Estimates, from a fitted model

# ML-estimated band-gap energy [electron-volts]; ML-estimated electronic permittivity; ML-estimated bulk modulus [GPa]; ML-estimated ΔH_f [eV/atom]
KDySe$_{2}$ is 3.1, 5.0, 39.9, -1.99
Lu$_{0.15}$Sm$_{0.85}$VO$_{4}$ is 3.6, 3.97, 126, -3.17
orthorhombic CrFeCuSe$_{3}$ [Cmcm, no. 63] is 0.64, 12.8, 60, -0.50
Gd$_{2}$V$_{4}$Ge$_{2}$S$_{13}$ is 1.1, 8.3, 65, -1.25
NaBr$_{0.98}$Cl$_{0.02}$ is 7.0, 2.58, 20.7, -1.88
BaAg$_{1.8}$Cu$_{0.2}$SnSe$_{4}$ is 1.4, 7.1, 34.9, -0.83
GaCu$_{0.4}$Ag$_{0.6}$Se$_{2}$ is 1.7, 7.3, 57, -0.54
KSr$_{2}$BCl$_{2}$O$_{3}$ is 6.3, 2.53, 38.1, -2.90
Ge0.3Sn0.7Bi2Te4 is 0.19, 35.2, 34.8, -0.25
NaTbSiO4 [Pnma] is 6.2, 2.88, 99, -3.31
SiAsSe$_{0.2}$Te$_{0.8}$ is 1.2, 9.5, 25.9, -0.21
Cd$_{0.96}$Hg$_{0.04}$Y$_{2}$H$_{6}$Cl$_{2}$ is 3.3, 4.47, 38.2, -0.93
Eu$_{0.9}$Mn$_{0.1}$ErCuS$_{3}$ is 1.9, 6.7, 63, -1.87
TlInTe1.9176Se0.1224 is 0.79, 11.3, 20.6, -0.41
TlErTe$_{1.95}$S$_{0.05}$ is 1.0, 9.3, 33.2, -1.12
Tl2SnHgO4 is 2.3, 5.3, 44.7, -1.04